Machine-learning estimates, not calculations

{"formula": "zinc-blende SiGe", "sg": "F-43m, cubic", "case": "Bi_Ge-P_Si complex, an ordered alloy", "xc": "ML-estimated HSE06", "remark": "shallow levels aren't counted", "(2+/+) defect level below the bottom of the conduction band [eV]": 0.49}
{"formula": "monoclinic ZrO2", "sg": "P21/c", "case": "Sn on Zr's site next to a vacancy of O", "xc": "ML-estimated HSE06", "remark": "shallow levels aren't counted", "(2+/0) defect level below the bottom of the conduction band [eV]": 2.15}
{"formula": "cubic diamond (C)", "case": "Bi_C-Ni_i complex", "xc": "estimated HSE06", "remark": "shallow levels aren't counted", "donor ionization energy (+/0) [eV]": 2.69}
{"formula": "bixbyite In2O3", "case": "Cr_i-H_i complex", "xc": "ML-estimated HSE06", "remark": "shallow levels aren't counted", "(2+/+) defect level below the bottom of the conduction band [eV]": 0.62}
{"formula": "MgO", "sg": "Fm-3m", "case": "As on O's site next to Li on Mg's site", "xc": "estimated HSE06", "remark": "shallow levels aren't counted", "(6+/4+) defect level below the bottom of the conduction band [eV]": 6.46}
{"formula": "4H-SiC", "sg": "P63mc", "case": "Al on C's site next to interstitial O", "xc": "surrogate HSE06", "remark": "shallow levels aren't counted", "(−/3−) defect level below the bottom of the conduction band [eV]": 0.06}
{"formula": "HfZrO4", "sg": "Pc, monoclinic", "case": "O_Zr-Si_Hf complex, an ordered alloy", "xc": "ML-predicted HSE06", "remark": "shallow levels aren't counted", "(0/−) defect level below the bottom of the conduction band [eV]": 2.36}
{"formula": "ceria (CeO2)", "sg": "Fm-3m", "case": "C on Ce's site next to Zn on Ce's site", "xc": "ML-predicted HSE06", "remark": "shallow levels aren't counted", "(2−/4−) defect level below the bottom of the conduction band [eV]": 0.32}
{"formula": "sapphire (Al2O3)", "case": "Be_Al-In_Al complex", "xc": "ML-predicted HSE06", "remark": "shallow levels aren't counted", "(2+/+) defect level below the bottom of the conduction band [eV]": 7.79}
{"formula": "rhombohedral LaAlO3", "sg": "R-3c", "case": "C on O's site next to interstitial Li", "xc": "estimated HSE06", "remark": "shallow levels aren't counted", "(3+/+) defect level below the bottom of the conduction band [eV]": 2.87}
{"formula": "wurtzite GaN", "sg": "P63mc", "case": "Mn on Ga's site next to S on N's site", "xc": "ML-HSE06", "remark": "shallow levels aren't counted", "donor ionization energy (+/0) [eV]": 1.98}
{"formula": "monoclinic HfO2", "sg": "P21/c", "case": "interstitial F next to interstitial Ni", "xc": "estimated HSE06", "remark": "shallow levels aren't counted", "(0/−) defect level below the bottom of the conduction band [eV]": 2.18}
{"formula": "α-BeO", "case": "P_O-C_i complex", "xc": "ML-HSE06", "remark": "shallow levels aren't counted", "(2+/+) defect level below the bottom of the conduction band [eV]": 6.98}
{"formula": "2H-AlN", "case": "Li_Al-V_Al complex", "xc": "ML-estimated HSE06", "remark": "shallow levels aren't counted", "donor ionization energy (+/0) [eV]": 4.51}
{"formula": "cubic BAs", "sg": "F-43m", "case": "Li on B's site next to interstitial vanadium (V, which isn't a vacancy)", "xc": "surrogate HSE06", "remark": "shallow levels aren't counted", "(0/−) defect level below the bottom of the conduction band [eV]": 1.34}
{"formula": "α-quartz SiO2", "sg": "P3_221, trigonal", "case": "Be_Si-Ge_Si complex", "xc": "estimated HSE06", "remark": "shallow levels aren't counted", "(−/2−) defect level below the bottom of the conduction band [eV]": 4.74}
{"formula": "fluorite CaF2", "case": "O_F-C_i complex", "xc": "estimated HSE06", "remark": "shallow levels aren't counted", "donor ionization energy (+/0) [eV]": 4.37}
{"formula": "zircon-type ZrSiO4", "case": "N_O-Li_i complex", "xc": "surrogate HSE06", "remark": "shallow levels aren't counted", "(0/2−) defect level below the bottom of the conduction band [eV]": 0.21}
{"formula": "diamond cubic Si", "sg": "Fd-3m, cubic", "case": "Mg_Si-Ta_Si complex", "xc": "estimated HSE06", "remark": "shallow levels aren't counted", "(0/−) defect level below the bottom of the conduction band [eV]": 0.76}
{"formula": "cubic Y2O3", "case": "Si_Y-Be_i complex", "xc": "estimated HSE06", "remark": "shallow levels aren't counted", "(3+/+) defect level below the bottom of the conduction band [eV]": 1.88}